Rough figures, taken from calculations and perturbed at random

1. ordered Hf0.5Zr0.5O2 (Pc), substitutional Y impurity at the Hf site next to an O vacancy, ordered alloy structure: approximate HSE pairing energy for (Y_Hf–V_O)^0 formed from Y_Hf^1- + V_O^1+ (positive if bound) 0.43 eV
2. monoclinic Ga2O3, substitutional In impurity at the Ga site next to a substitutional Li impurity at the Ga site: approximate HSE (remark: the host may rearrange around In_Ga–Li_Ga(+2)) pairing energy for (In_Ga–Li_Ga)^2+ formed from In_Ga^0 + Li_Ga^1+ + h⁺ (positive if bound) -0.5 eV
3. sinoite (Si2N2O), N antisite on the O site next to an O antisite on the N site: approximate HSE (remark: some electrons of O_N(-3) may be the host's own) pairing energy for E_F at the CBM (positive if bound) -0.75 eV
4. GaN, substitutional Mg impurity at the Ga site next to a N vacancy: approximate HSE pairing energy for (Mg_Ga–V_N)^2+ formed from Mg_Ga^1- + V_N^3+ (positive if bound) 1.59 eV
5. ZrSiO4 (I41/amd), P on Si's site next to a vacancy of Zr: approximate HSE (remark: P_Si–v_Zr can rearrange into a lower defect; the host may rearrange around v_Zr(0)) pairing energy for neutral defects (positive if bound) 5.21 eV
6. ZnO, substitutional F impurity at the O site next to a substitutional Na impurity at the Zn site: approximate HSE (remark: a level of Na_Zn may be missing) pairing energy for (F_O–Na_Zn)^0 formed from F_O^1+ + Na_Zn^1- (positive if bound) 0.85 eV
7. HfO2 (Pca21), substitutional Al impurity at the Hf site next to a substitutional Zr impurity at the Hf site: approximate HSE pairing energy for neutral defects (positive if bound) 0.34 eV
8. h-BN (P63/mmc), substitutional Al impurity at the B site next to a B antisite on the N site: approximate HSE pairing energy for E_F at midgap (positive if bound) 0.91 eV
9. rhombohedral perovskite LaAlO3, substitutional Hf impurity at the Al site next to an O vacancy: approximate HSE pairing energy for (Hf_Al–V_O)^1+ formed from Hf_Al^1+ + V_O^0 (positive if bound) -0.1 eV
10. monoclinic ZrO2 (P21/c), substitutional Sr impurity at the Zr site next to a substitutional Y impurity at the Zr site: approximate HSE (remark: the host may rearrange around Sr_Zr–Y_Zr(0); the host may rearrange around Sr_Zr(0)) pairing energy for (Sr_Zr–Y_Zr)^0 formed from Sr_Zr^0 + Y_Zr^0 (positive if bound) 0.78 eV
11. β-Si3N4 (P63/m), substitutional C impurity at the N site next to the O interstitial: approximate HSE pairing energy for (C_N–O_i)^1- formed from C_N^1- + O_i^0 (positive if bound) 2.58 eV
12. 4H-SiC, substitutional Ti impurity at the Si site next to interstitial C: approximate HSE pairing energy for (Ti_Si–C_i)^2+ formed from Ti_Si^0 + C_i^2+ (positive if bound) 1.26 eV
13. CuAu-type In0.5Ga0.5As, substitutional Si impurity at the Ga site next to a substitutional Te impurity at the As site, ordered alloy structure: approximate HSE pairing energy for (Si_Ga–Te_As)^2+ formed from Si_Ga^1+ + Te_As^1+ (positive if bound) -0.67 eV
14. argutite (GeO2), substitutional N impurity at the O site next to a substitutional N impurity at the O site: approximate HSE pairing energy for E_F at the CBM (positive if bound) -0.13 eV
15. quartz (SiO2) (P3221), substitutional S impurity at the O site next to an O vacancy: approximate HSE pairing energy for neutral defects (positive if bound) 0.27 eV
16. GaAs, substitutional B impurity at the Ga site next to a Ga vacancy: approximate HSE (remark: B_Ga–v_Ga can rearrange into a lower defect; v_Ga can rearrange into a lower defect) pairing energy for E_F at the VBM (positive if bound) -0.15 eV
17. Si, substitutional B dopant next to a substitutional Sn dopant: approximate HSE pairing energy for neutral defects (positive if bound) 0.16 eV
18. diamond (C), substitutional Si dopant next to interstitial C: approximate HSE pairing energy for E_F at midgap (positive if bound) 1.1 eV
19. GaP, substitutional Si impurity at the Ga site next to a Ga vacancy: approximate HSE (remark: Si_Ga–v_Ga can rearrange into a lower defect; v_Ga can rearrange into a lower defect) pairing energy for (Si_Ga–V_Ga)^1- formed from Si_Ga^1+ + V_Ga^2- (positive if bound) 1.4 eV
20. cubic Y2O3, substitutional Hf impurity at the Y site next to a substitutional N impurity at the O site: approximate HSE pairing energy for (Hf_Y–N_O)^3+ formed from Hf_Y^1+ + N_O^2+ (positive if bound) 0.05 eV
21. AlN, substitutional Ge impurity at the Al site next to a substitutional Ge impurity at the Al site: approximate HSE pairing energy for neutral defects (positive if bound) 2.57 eV
22. molybdenite (MoS2) (P63/mmc), substitutional F impurity at the S site next to a substitutional O impurity at the S site: approximate HSE pairing energy for E_F at the CBM (positive if bound) 0.11 eV
23. α-Al2O3 (R-3c), Ga on Al's site next to interstitial Cu: approximate HSE pairing energy for (Ga_Al–Cu_i)^1+ formed from Ga_Al^0 + Cu_i^1+ (positive if bound) 0.12 eV
24. cubic Sc2O3 (Ia-3), substitutional Al impurity at the Sc site next to a substitutional F impurity at the O site: approximate HSE pairing energy for (Al_Sc–F_O)^0 formed from Al_Sc^0 + F_O^0 (positive if bound) 0.08 eV
25. Ge, substitutional As dopant next to the F interstitial: approximate HSE pairing energy for neutral defects (positive if bound) 1.36 eV
26. tetragonal SrTiO3, substitutional F impurity at the O site next to a substitutional Mg impurity at the Ti site: approximate HSE (remark: sensitive to the host's soft mode; the perfect host can distort, which the reference lacks; the host may rearrange around F_O–Mg_Ti(+1); the host may rearrange around Mg_Ti(0)) pairing energy for (F_O–Mg_Ti)^1+ formed from F_O^1+ + Mg_Ti^0 (positive if bound) 0.08 eV
27. bixbyite In2O3, substitutional N impurity at the O site next to a substitutional Ti impurity at the In site: approximate HSE pairing energy for (N_O–Ti_In)^3+ formed from N_O^2+ + Ti_In^1+ (positive if bound) 0.02 eV
28. HfSiO4 (I41/amd), Ti on Hf's site next to a vacancy of Hf: approximate HSE (remark: Ti_Hf–v_Hf(-4) may not be converged; v_Hf(-4) may not be converged) pairing energy for E_F at midgap (positive if bound) 0.56 eV
29. InP, substitutional Cd impurity at the In site next to a substitutional Zn impurity at the In site: approximate HSE (remark: the host may rearrange around Cd_In–Zn_In(0)) pairing energy for neutral defects (positive if bound) 0 eV
30. MgO, substitutional Al impurity at the Mg site next to a substitutional Ti impurity at the Mg site: approximate HSE pairing energy for (Al_Mg–Ti_Mg)^0 formed from Al_Mg^1+ + Ti_Mg^0 + e⁻ (positive if bound) 0.28 eV
31. A-La2O3, substitutional Al impurity at the La site next to a substitutional F impurity at the O site: approximate HSE (remark: a level of Al_La–F_O(-1) may be missing; a level of F_O(0) may be missing) pairing energy for (Al_La–F_O)^1- formed from Al_La^1- + F_O^0 (positive if bound) 0.28 eV